Estimates, from a fitted model

# ML-estimated longitudinal sound velocity [mm/μs]; ML-estimated melting temperature T_m [kelvin]
Ag2Se0.9S0.1 | 3.03 1100
Ca0.95H2O2Sr0.05 | 5.1 1000
SrCo4H | 4.81 1300
F2 | 2.49 78
LuCo0.06Ni0.94Ge (F-43m) | 4.50 1700
K9TiAgO7 | 4.38 1100
Cs2KI3 | 2.25 840
Ba0.31Na0.69Rh2As2 | 4.18 1400
NaTl2Br3 | 2.26 630
CsRh2Se2 | 3.09 1300
LiTb3BeP4 | 5.2 1900
DySbPt | 4.10 2000
TiPdAs (Pnma) | 5.2 1600
GaCdSe3O | 3.38 990
Hf2NiSb2Os | 4.52 1800
Zr3GaON | 6.4 2100
Eu0.4Sr0.6Co1.93As2 | 4.18 1400
Ta0.7W0.3C | 6.4 3500
Er0.98Zr1.12Sn0.855I0.045 | 4.15 2000
Fe5PIn2 | 4.72 1300
MgLa2S4 | 4.86 1700
Sn5.1Sb6.9Ni4 | 4.28 930
GaSmS3 (Cmcm) | 4.79 1400
SeF6 | 2.23 150
K3As5O14 | 5.4 1100
Ba3Fe2Cl10 | 3.54 980
Ga2Sn2O7 | 6.8 1800
NaAlGe2O6 | 6.9 1600
Zr1.12Bi0.18Sb0.72Ir0.98 | 4.66 2100
Lu2Co3S2 | 4.66 1700
CdSiBAs3 | 5.1 1200